Estimates, from a fitted model

Table. ML-estimated highest zone-center phonon frequency [cm⁻¹].
Nd2CdO4, 561
RbCoC2 [P4/mmm, No. 123], 1720
TmZnTe3 [Pnma, No. 62], 194
Rb2GaSn3O8 [Fd-3m], 765
GdGa3Bi4O12, 738
RbSSiN, 1161
Zr2Ge, 267
HfSnO4, 777
CeRhN2, 605
NaFe2Cl7 [Pna21, No. 33], 380
CuCHg2, 754
Mn0.04Pb0.96O, 451
GaInB2O6, 1281
CdI [F-43m], 133
CoRu2O5 [Pbcn], 716
K2Zr0.98Re0.02Cl6, 329
RbAgN2, 1530
SrCuSb2, 169
BaBi3Au, 121
Cs0.8Rb0.2MgVO4, 951
NaNdMo2O8, 909
AlS, 478
SrYb2Te4, 154
P(BrO3)3 [P63, No. 173], 1052
TiFeBi0.9Er0.1PbO6, 712
TiSrSb, 229
NaIr, 294
Zr2Bi2S2O5, 618
Ba4Eu2Ta2V2O17, 890
Ba2O, 232
K2CuO2, 609
K4Nb3Fe2ClO12, 865